# Learned estimates of DFT results for real and hypothetical materials (not simulated directly)

We ran ML-DFT (r2SCAN) on the (410) surface of ScRu4Si2 in Pnma and found that its work function is 4.47 eV. When a (0001)-oriented surface of CsLi₃Ba₄Sb₃ in P6̄m2 is calculated with ML-r²SCAN+rVV10, the surface energy is 0.22 J/m². We ran ML-r²SCAN+rVV10 on a Pb(111)/NaCl(001) stack (remark: this method failed a lab check) and found that its work of separation is 0.24 J/m². When an Al vacancy defect (Vac_{Al}) in HgAlAsSe in P4/nbm is calculated with ML-hybrid DFT (HSE06) (remark: further charges may be stable), the transition level above valence band (0/-1) is 0.69 eV. We ran ML-r²SCAN+rVV10 on HgIF in P1̄ and found that its mean electron mass is 0.41 electron masses. We ran ML-DFT (r2SCAN) on Rb2Mg2Si2O7 in Pnn2 and found that its electronic permittivity is 2.44. When a dilute Fe impurity in Mg in P6₃/mmc is calculated with ML-DFT (r2SCAN), the heat of solution from its element is 1.01 eV. When a Sb vacancy defect (Vac_{Sb}) in Be₂Ge₂AsSb₃ in C2 is calculated with ML-r²SCAN with HSE06 band edges (remark: further charges may be stable), the transition level above valence band (0/-1) is 0.21 eV. We ran ML-DFT (r2SCAN) on a single Cd ↔ V site swap in Cd₃V₂O₈ in Cmce (charge: 0) and found that its energy to exchange two nearby atoms is 4.50 eV. When Ca5Sc5Al2Ni4Ru4 in Pmm2 is calculated with ML-DFT (r2SCAN), the resistivity at 300 K is 44.9 μΩ cm. When NdGdZn₂Sb₂O₂ in P1̄ is calculated with ML-DFT (r2SCAN), the hole mass is 0.308 m_e. We ran ML-r²SCAN+rVV10 on a SiGe(110) [F4̄3m]/InP(110) [F4̄3m] stack, coincidence cell 2 (remark: this method failed a lab check) and found that its work of separation is 2.01 J/m². When C on O's site in Ca4LaO(BO3)3 in Cm is calculated with ML-hybrid DFT (HSE06) (remark: further charges may be stable), the transition level above valence band (0/-1) is 3.30 eV. We ran ML-r²SCAN+rVV10 on a (310)-oriented surface of Cr₃Se₄ in C2/m and found that its work function is 4.94 eV. When C₆H₆MgGeO₈S in P1̄ is calculated with ML-r²SCAN+rVV10, the mean electron mass is 5.3 electron masses. We ran ML-DFT (r2SCAN) on a neutral H vacancy defect (Vac_{H}) in Rb₇Au₄H in C2/m (H-rich) and found that its defect formation energy is 0.19 eV. We ran ML-r²SCAN+rVV10 with HSE06 band edges on Mg vacancy in MgZnS2 in R3m (in the growth that favours it most) (remark: further charges may be stable) and found that its formation energy with Fermi level in mid gap is 1.73 eV. When the H-terminated diamond(110)–Hf₃Rh₅ interface is calculated with ML-DFT (r2SCAN), the interface energy is 1.16 J/m². We ran ML-DFT (r2SCAN) on CsSi3BP4 in Pbcm (at 300 K) and found that its isotopically pure lattice thermal conductivity is 5.6 W/(m K). When N on O's site in In3(PO4)2 in I-43d (in the growth that favours it most) is calculated with ML-r²SCAN with HSE06 band edges (remark: further charges may be stable), the formation energy with Fermi level in mid gap is 1.63 eV. When PbCa₃Sb₄ in P3m1 is calculated with ML-DFT (r2SCAN), the plasma frequency is 1.32 eV. We ran ML-DFT (r2SCAN) on CaAgZn3 in I4mm and found that its plasma frequency is 6.52 eV. We ran ML-r²SCAN+rVV10 with HSE06 band edges on a ZnSnF₆(011̄2) [R3̄]/FeP₂(001) [Pnnm] stack, coincidence cell 2 and found that its valence offset (film less substrate) is -4.71 eV. We ran ML-DFT (r2SCAN) on a (131)-oriented surface of ScMg₈ in Cmcm and found that its work function is 3.74 eV.